| Compound | Space group | Case | Theory | Remark | Result |
|---|---|---|---|---|---|
| KErS2 | R-3m, No. 166 | substitutional zirconium impurity at the erbium site, Δμ at the growth limit of lowest defect ΔH_f | ML-r2SCAN+rVV10 with HSE06 band edges | further charges may be stable | E_form (E_F at midgap) -0.6 eV |
| yttria | Pnma, No. 62 | substitutional lanthanum impurity at the yttrium site, Δμ at the growth limit of lowest defect ΔH_f | ML-r2SCAN with HSE06 band edges | further charges may be stable | E_form (E_F at midgap) 1.0 eV |
| Ag2DyAlTe4 | I-4, No. 82 | tellurium vacancy, Δμ at the growth limit of lowest defect ΔH_f | ML-r2SCAN+rVV10 with HSE06 band edges | further charges may be stable | E_form (E_F at midgap) 2.6 eV |
| yttrium fluoride | Pm-3m, No. 221 | substitutional zinc impurity at the yttrium site, Δμ at the growth limit of lowest defect ΔH_f | ML-r2SCAN with HSE06 band edges | further charges may be stable | E_form (E_F at midgap) -0.2 eV |
| hafnia | P42/nmc, No. 137 | aluminum interstitial defect | an ML model of the study of a defect (r2SCAN, against HSE06's band edges) | further charges may be stable | E_f(defect) at E_F = (E_V + E_C)/2 for the most favorable chemical potentials -0.1 eV |
| scandium phosphate | I41/amd, No. 141 | sodium interstitial defect | an ML model of the study of a defect (r2SCAN, against HSE06's band edges) | further charges may be stable | E_f(defect) at E_F = (E_V + E_C)/2 for the most favorable chemical potentials 2.3 eV |
| HgSc4As4Se | R3m | La on Hg's site, in the growth that favours it most | ML-r2SCAN+rVV10 with HSE06 band edges | further charges may be stable | E_form (E_F at midgap) 1.8 eV |
| BGe2C2N | R3m | interstitial Pd | an ML model of the study of a defect (r2SCAN, against HSE06's band edges, with one trapped carrier's self-interaction removed) | further charges may be stable | E_f(defect) at E_F = (E_V + E_C)/2 for the most favorable chemical potentials 6.9 eV |
| ordered CdSe0.75S0.25 | Pmn21, No. 31 | manganese interstitial defect | an ML model of the study of a defect (r2SCAN, against HSE06's band edges) | further charges may be stable | E_f(defect) at E_F = (E_V + E_C)/2 for the most favorable chemical potentials 0.5 eV |
| Be4Si4SbAs7 | P1 | interstitial Cd | an ML model of the study of a defect (r2SCAN, against HSE06's band edges) | further charges may be stable | E_f(defect) at E_F = (E_V + E_C)/2 for the most favorable chemical potentials 3.6 eV |
| ordered Cd0.75Zn0.25Se | P-43m, No. 215 | substitutional indium impurity at the cadmium site, Δμ at the growth limit of lowest defect ΔH_f | ML-r2SCAN+rVV10 with HSE06 band edges | further charges may be stable | E_form (E_F at midgap) -0.4 eV |
| Mg2NbN3 | C2/c | Al on Mg's site, in the growth that favours it most | ML-r2SCAN with HSE06 band edges | further charges may be stable | E_form (E_F at midgap) 0.3 eV |